Formula  Symmetry  Theory  Formation energy per atom [eV per atom]
AsGaO2  P63/mmc  ML-DFT (r2SCAN)  -1.38
monoclinic BaGa₂F₈  #12  ML-DFT (r2SCAN)  -3.25
monoclinic La₃YMg₄Zn₄  #3  ML-DFT (r2SCAN)  -0.24
monoclinic Sc₆Rh₅Ge  #9  ML-DFT (r2SCAN)  -0.96
Pd2PtSi  Fmmm  ML-DFT (PBEsol)  -0.58
tetragonal Mg₇Ge₇C₄S₃N₁₈  #119  ML-hybrid DFT (HSE06)  -0.46
hexagonal Sn₆Te₂SeS₃  #173  ML-r2SCAN+rVV10  -0.37
Ca2LaTaO6  P-1  ML-DFT (r2SCAN)  -3.43
C14H14O2S  Pc  ML-DFT (r2SCAN)  -0.11
tetragonal BaTi₁₀Ga₂₆O₅  #139  ML-DFT (r2SCAN)  -0.91
orthorhombic Y₄Au₃Sn  #25  ML-DFT (r2SCAN)  -0.91
tetragonal LaMn₆Ga₆Si₇  #115  ML-DFT (PBEsol)  -0.34
La8Sc3SnRh8  I4/mmm  ML-DFT (r2SCAN)  -0.79
MgInMoIr3  P4/mmm  ML-DFT (r2SCAN)  -0.31
orthorhombic Lu₂ZnO₄  #70  ML-DFT (r2SCAN)  -3.12
monoclinic Eu₂Al₂Cu₃  #12  ML-DFT (r2SCAN)  -0.26
monoclinic HfZr₂TaN₄  #10  ML-DFT (r2SCAN)  -1.72
triclinic Mg₆Ta₂Mn₃CoO₁₈  #1  ML-DFT (r2SCAN)  -2.59
orthorhombic HfZrAs₂S₂  #44  ML-DFT (r2SCAN)  -1.37
tetragonal Ca₅In₄Sn  #123  ML-DFT (r2SCAN)  -0.59
ScNi2Ge6Ir2Pt  R3m  ML-DFT (r2SCAN)  -0.45
rhombohedral Sr₃Bi₂O₈  #166  ML-r2SCAN+rVV10  -1.96
monoclinic HgSb₂Se₄  #12  ML-r2SCAN+rVV10  -0.25
monoclinic Sr₂ZnSn₂  #12  ML-DFT (r2SCAN)  -0.64